Surrogate-model predictions for real and hypothetical materials (not calculations).

ML-r²SCAN+rVV10 run on F-43m SiC(110) on Pnma InSbS3(001) finished: potential step due to the interface dipole = 0.32 eV
ML-r²SCAN+rVV10 run on F-43m InAs(111)A on R-3m CuRhO2(10-14) finished: potential step due to the interface dipole = -0.71 eV
ML-r²SCAN+rVV10 run on Ba2PdF6(100) (Cmce) deposited on ZrGeTe4(010) (Cmc21) finished: potential step due to the interface dipole = 0.00 eV
ML-r²SCAN+rVV10 run on P4/nmm BaHfN2(001) on Pmc21 AlInN2(100) [wurtzite (11-20)] finished: potential step due to the interface dipole = -3.30 eV
ML-r²SCAN+rVV10 run on InP(100) (F-43m) deposited on Ta3N5(001) (Cmcm), coincidence cell 2 finished: potential step due to the interface dipole = 0.76 eV
ML-r²SCAN+rVV10 run on Pt(100) (Fm-3m) deposited on B4C(010) (Cm) finished: potential step due to the interface dipole = 0.96 eV
ML-r²SCAN+rVV10 run on MgB2(0001) (P6/mmm) deposited on SrZnF4(112) (I41/a) finished: potential step due to the interface dipole = 0.69 eV
ML-r²SCAN+rVV10 run on Ti9Se2(010) (Pbam) deposited on ZnS(111)A (F-43m) finished: potential step due to the interface dipole = -0.43 eV
ML-r²SCAN+rVV10 run on LiCl(100) (Fm-3m) deposited on MgTe2O5(001) (Pbcn) finished: potential step due to the interface dipole = 0.80 eV
ML-r²SCAN+rVV10 run on Fm-3m CoSi2(110) on Pnma SrHfO3(101), fit 2 finished: potential step due to the interface dipole = 1.83 eV
ML-r²SCAN+rVV10 run on ZnSe2(110) (Pa-3) deposited on RbYS2(10-14) (R-3m) finished: potential step due to the interface dipole = 1.04 eV
ML-r²SCAN+rVV10 run on P-6m2 WC(11-20) on P3121 Se(10-10) finished: potential step due to the interface dipole = -0.34 eV